Rough figures, taken from calculations and perturbed at random

ZnSe, La interstitial in the +3 charge state, zinc-blende
functional: approximate r2SCAN
rate-limiting migration barrier (in all three dimensions): 0.5 eV

InGaZnO4 (P2/m), substitutional Hf on the In site immediately neighbouring an empty O lattice site, an ordered alloy
functional: approximate HSE06
binding energy (positive if they attract) (Fermi level at the conduction band's bottom): -0.38 eV

HfSiO4 (I41/amd), F in place of one O atom paired with a F atom occupying an O site
functional: approximate HSE06
remark: F_O–F_O(0) has rearranged away from the named sites; the host may rearrange around F_O–F_O(0); the host may rearrange around F_O(-1)
binding energy of the complex formed via F_O(-1) + F_O(+1) → F_O–F_O(0): 1.23 eV

GaN (P63mc), interstitial P diffusion, wurtzite, charge -1
functional: approximate HSE06
remark: In r2SCAN a form with the displaced host atom further from the guest, or the host further rearranged, lies up to 0.5 eV below the lowest compact form
activation energy for migration (within the (0 0 1) plane): 2.24 eV

Al2O3 (R-3c), Ni in interstitial configuration in charge state +2, corundum, unpaired electrons: 2
functional: approximate HSE06
remark: By the program's test, r2SCAN's top is a crossing of two electronic states, and not a smooth saddle
activation energy for migration (in all three dimensions): 3.18 eV

β-Ga2O3, 1NN complex of Al substituting for Ga with Sn occupying one Ga site
functional: approximate HSE06
binding energy (positive if they attract) (Fermi level at the host's own trapped hole's level): 0.35 eV

SiGe, ordered as zinc blende (the real alloy is random), nearest-neighbor pair of a Sn atom occupying a Ge site and As in place of one Si atom
functional: approximate HSE06
remark: As_Si–Sn_Ge(+1) can rearrange into a lower defect; Sn_Ge(0) can rearrange into a lower defect
binding energy with pair and constituents neutral: 0.16 eV

wurtzite AlN, S replacing a N atom paired with an extra, interstitial N atom
functional: approximate HSE06
remark: the host may rearrange around S_N–N_i(+2)
(+2/+1) level measured from the valence band maximum: 1.48 eV

monoclinic ZrO2, complex of Ge at a Zr site and a vacant O site
functional: approximate HSE06
transition level above valence band (+2/0): 2.87 eV

monoclinic HfO2 (P21/c), single F interstitial in the first coordination shell of one Sr atom in place of a host Hf atom
functional: approximate HSE06
remark: Sr_Hf–F_i can rearrange into a lower defect; F_i can rearrange into a lower defect
binding energy evaluated at the conduction band's bottom: 0.1 eV

rutile GeO2, Ga on Ge's site next to a vacancy of O
functional: approximate HSE06
+1/-1 level relative to the VBM: 3.22 eV

Si (Fd-3m), diffusing Co interstitials, q = 0, diamond-cubic, unpaired electrons: 1
functional: approximate r2SCAN
migration barrier (in all three dimensions): 0.38 eV